None of the values below was calculated or measured; each is a machine-learned estimate of what the named method would yield. Some random noise has been added.

In this work, the complex binding energy (sum of the two neutral formation energies minus that of the neutral pair) for a single Ge vacancy directly beside O at an interstitial site in SiGe, ordered as zinc blende (the real alloy is random) at the estimated HSE06 level is 1.9 eV.
Density functional theory with estimated HSE06 puts the association energy (energy released on pairing, with all species neutral) for the nearest-neighbour configuration of a single Bi atom replacing O and P occupying one O site in bixbyite Y2O3 at about 1.88 eV.
System: one Se atom in place of a host Si atom at the junction of Mo and Si(111) (remark: an idealized interface); functional: estimated r2SCAN; bulk-to-interface transfer energy (dopant energy at the best interface site minus that in the semiconductor): about -1.7 eV.
What does estimated HSE06 give for the neutral complex binding energy of substitutional Sc on the Te site paired with an added Cu atom on top of the layer at nearest-neighbour distance in monolayer MoTe2? about 1.6 eV.
The estimated r2SCAN result for the segregation energy (best interface site versus semiconductor bulk, negative values favour pile-up) of the As_Si substitutional defect in the interfacial region of Ti3Pd5/Si(110) (remark: an idealized interface) is -0.63 eV.
System: F at an interstitial site next to the Zr_i defect in 4H-SiC; functional: estimated HSE06; pair binding energy (energy of the isolated neutral defects minus that of the neutral pair): 3.7 eV.
Going by estimated HSE06, the defect binding energy (pair and separate parts all uncharged, positive means bound) for the Ba_Si substitutional defect as a nearest neighbour of one Ag atom in an interstitial position in SiGe, ordered as zinc blende (the real alloy is random) should be about 2.76 eV.
For the Be-on-La substitution next to interstitial Cu in La2O3 (P-3m1), the binding energy (cost of moving the two defects far apart, all species neutral) at the estimated HSE06 level of theory is 5.4 eV.
Question: For the Pd_i defect held at a dopant-vacancy complex of composition Sb4V in Ge (Fd-3m) (remark: all defects neutral), what is the incremental interstitial binding energy in estimated HSE06? Answer: 1.74 eV.
Result for one vanadium atom in an interstitial position placed at the Mo-on-Si(111) interface (remark: an idealized interface), estimated r2SCAN level, best-site segregation energy (interface minus semiconductor interior): -2.5 eV.
Question: For the Ni interstitial taken up by a single vacancy in Ge, what is the neutral complex binding energy in estimated HSE06? Answer: 2.80 eV.
The estimated r2SCAN separation energy per unit area (after relaxation, impurity kept on the side that minimizes the energy) for the Ni(111)-on-Y2O3(110) (bixbyite structure) interface carrying Cl at 8.8 atoms per nm² (remark: not checked against measurements) is 0.33 J/m2.
For the nearest-neighbour pair of the Al vacancy and Pd substituting for Al in AlAs (F-43m) (remark: all defects neutral), the binding energy at the estimated HSE06 level of theory is 0.6 eV.
Entry for one Au atom in an interstitial position at the boundary between Si(001) and a film of amorphous Sn0.6Zn0.4O1.6 (remark: an idealized interface; a learned potential made the glass): estimated r2SCAN dopant segregation energy = about -1.99 eV.
Within the estimated HSE06 approximation, the defect-defect binding energy for the Al_La substitutional defect directly beside Si substituting for La in hexagonal La2O3 (remark: all defects neutral) takes the value 0.7 eV.
